Surrogate-model predictions for real and hypothetical materials

barium metasilicate (001) (P2₁2₁2₁) covered by Sr₃SiO (100) (Pnma) / ML-r2SCAN+rVV10 (remark: this method failed a lab check) / work of separation: 0.77 J/m²
orthorhombic intermetallic Y₄InCo₄Sn₇ in Imm2, No. 44 / ML-r²SCAN / estimated energy band gap: 0.00 eV
tetragonal intermetallic Sc₅CuGa₄ in P4/mmm, No. 123 / ML-r²SCAN / E_f: -0.56 eV per atom
monoclinic Ga₁₇AlAs₁₄P₄ in P2₁, No. 4 / ML-DD-RSH-CAM with spin-orbit coupling / estimated energy band gap: 1.66 eV
amorphous Zr0.8Si0.2O1.2 on GaN / ML-r2SCAN with hybrid band edges (remark: a learned potential made the glass; this method failed a lab check) / conduction-band offset ΔEc (insulator relative to the semiconductor): 1.41 eV
hafnium titanate/InGaSb₂ gate stack / ML-r2SCAN with hybrid band edges (remark: a learned potential made the glass; this method failed a lab check) / conduction-band offset ΔEc (insulator relative to the semiconductor): 1.94 eV
orthorhombic Ga₂MnNiAs₂ (gallium manganese nickel arsenide) in Ibam, No. 72 / ML-HSE06 / estimated energy band gap: 0.00 eV
BiO₂F₂ bilayer / ML-r2SCAN+rVV10 (remark: this method failed a lab check) / work of separation: 0.422 J/m²